Estimates, from a fitted model

# ML-estimated fundamental gap [eV]; ML-estimated highest Γ-point phonon frequency [wavenumbers]; ML-estimated atomic volume [Å³]
Cd3P2Se8: 2.19 452 25.9
Ba0.96Zn0.04Cu2SnSe4: 1.59 252 26.3
monoclinic Co2O7SeW (P2_1): 2.92 954 12.60
Ni0.4Ca0.6O: 2.46 640 12.06
HgSm2S4: 2.03 330 25.1
Na0.5TiAg0.5S2: 0.63 381 18.40
As2GeSnSr: 0.58 243 25.9
Cu0.06Ni0.94Cl2: 3.06 363 20.5
CdCuScSe3: 1.46 253 22.3
Ag4NaS4: 1.27 351 20.7
Si0.999Sn0.001: 1.10 519 20.1
BaCd3Te4: 1.73 163 33.8
NaF0.2Cl0.8: 8.39 221 20.5
Pd0.03Pb0.97Br2: 3.17 155 30.6
SnS1.68Te0.32: 1.49 334 24.7
Bi6Ag3S10I (Pnma): 0.85 280 24.7
GaHMgSi: 0.94 1061 16.26
monoclinic Ti4Bi1.5La0.5O11 (C2/c): 3.17 854 12.07
EuHgSe4Te: 1.28 242 27.7
BiEr2GdS6: 1.39 327 22.6
Fe0.17Zr0.8Si0.2Se2: 0.75 399 22.7
K0.99H0.01YTe3O8: 3.66 803 16.90
CsMo3O8Y: 1.28 826 13.35
Mg0.94Zn0.06O: 7.24 544 9.33
Cs2Se0.7S0.3: 2.98 148 43.5
Tl2AgAs2S7 (C2/c): 1.87 420 24.4
BeGe2Na4Se6: 2.55 476 24.0
CaZrO0.75S2.25: 2.51 543 19.35
RbCuBr3: 1.73 215 29.4
cubic Cd0.86Ga0.14O (Fm-3m): 2.58 474 12.89
Cs4GaSe4: 2.69 252 39.4
Tl0.123Cu1.927Mn0.98Sn0.99Se4: 1.21 245 24.0